Estimated by a model fitted to DFT

According to surrogate r2SCAN+rVV10, a HfZrO4 (001) (P21) [ferroelectric hafnia (100)]/PbF2 (111) (Fm-3m) junction has an interface separation energy of 1.56 J m-2.
According to surrogate r2SCAN+rVV10, P21 HfZrO4(102) [ferroelectric hafnia (210)] on P3121 GeO2(10-10) has an interface separation energy of 2.96 J m-2.
At the surrogate r2SCAN+rVV10 level, a LuPd (110) (Pm-3m)/ZrTe3 (10-1) (P21/m) junction shows an interface separation energy of 1.89 J m-2.
According to surrogate r2SCAN+rVV10, I4/mcm Mo5Ge3(110) on Fm-3m InTe(110) has an interface separation energy of 2.08 J m-2.
According to surrogate r2SCAN+rVV10, a WSi2 (110) (I4/mmm)/BaMoO3 (100) (Pm-3m) junction has an interface separation energy of 2.33 J m-2.
At the surrogate r2SCAN+rVV10 level, a LaZn (100) (Pm-3m)/SrO2 (001) (I4/mmm) junction (remark: this method failed a lab check: work of separation) shows an interface separation energy of 6.83 J m-2.
According to surrogate r2SCAN+rVV10, Pm-3m LaSn3(111) on I4/mcm Co2B(101) has an interface separation energy of 2.78 J m-2.
According to surrogate r2SCAN+rVV10, a TaB2 (10-11) (P6/mmm)/Al (110) (Fm-3m) junction has an interface separation energy of 2.14 J m-2.
At the surrogate r2SCAN+rVV10 level, a RhSi (110) (P213)/Ti (0001) (P63/mmc) junction shows an interface separation energy of 4.23 J m-2.
According to surrogate r2SCAN+rVV10, a Cd (10-10) (P63/mmc)/V3Sn (110) (Pm-3n) junction has an interface separation energy of 2.87 J m-2.
At the surrogate r2SCAN+rVV10 level, P-3m1 Ta2C(01-11) on I-42d CuGaSe2(101) (remark: this method failed a lab check: work of separation) shows an interface separation energy of 1.85 J m-2.
According to surrogate r2SCAN+rVV10, a Ni (100) (Fm-3m)/NbP (001) (I41md) junction has an interface separation energy of 4.54 J m-2.
At the surrogate r2SCAN+rVV10 level, a ZrSe3 (001) (P21/m)/Ca3PN (110) (Pm-3m) junction shows an interface separation energy of 0.98 J m-2.
According to surrogate r2SCAN+rVV10, TiAl (101) on a Ta-terminated Ta2N (10−11) substrate (remark: this method has passed no lab check, and failed one on pairs that react) has a work of interfacial separation per unit area of 4.15 J m-2.
At the surrogate r2SCAN+rVV10 level, Pm-3m Ti3AlC(100) on Cmcm ZrSi2(010) shows an interface separation energy of 4.1 J m-2.
According to surrogate r2SCAN+rVV10, Pm-3m TiRe(100) on I-4 Cu2ZnSnS4(100) (remark: this method failed a lab check: work of separation) has an interface separation energy of 3.06 J m-2.